{"formula": "NbP(001) on top of Ag3AsS4(010)", "xc": "ML-r2SCAN+rVV10 with HSE06 band edges", "remark": "this method failed a lab check", "barrier height Φ_Bn [eV]": 0.77}
{"formula": "Nb(110) on top of Sr2TiO4(001)", "xc": "ML-r2SCAN+rVV10 with HSE06 band edges", "remark": "this method failed a lab check", "barrier height Φ_Bn [eV]": -0.10}
{"formula": "HfSi(110) on top of AlN(11-20)", "xc": "ML-r2SCAN+rVV10 with HSE06 band edges", "remark": "this method failed a lab check", "barrier height Φ_Bn [eV]": 2.59}
{"formula": "Cmmm Nb5B6(010) on Pmc21 AlInN2(100) [wurtzite (11-20)], fit 3", "xc": "ML-r2SCAN+rVV10 with HSE06 band edges", "remark": "this method failed a lab check", "barrier height Φ_Bn [eV]": 0.30}
{"formula": "AuSn4(001) on top of SnO2(100)", "xc": "ML-r2SCAN+rVV10 with HSE06 band edges", "remark": "this method failed a lab check", "barrier height Φ_Bn [eV]": -0.44}
{"formula": "CuAl2(211) on top of Ba2ZnAs2(110), coincidence cell 2", "xc": "ML-r2SCAN+rVV10 with HSE06 band edges", "remark": "this method failed a lab check", "barrier height Φ_Bn [eV]": 0.48}
{"formula": "Ag(110) on top of Cu3TaSe4(110), coincidence cell 2", "xc": "ML-r2SCAN+rVV10 with HSE06 band edges", "remark": "this method failed a lab check", "barrier height Φ_Bn [eV]": 1.09}
{"formula": "Pmmn Ag3Sn(001) on Fm-3m CaSe(100)", "xc": "ML-r2SCAN+rVV10 with HSE06 band edges", "remark": "this method failed a lab check", "barrier height Φ_Bn [eV]": 1.22}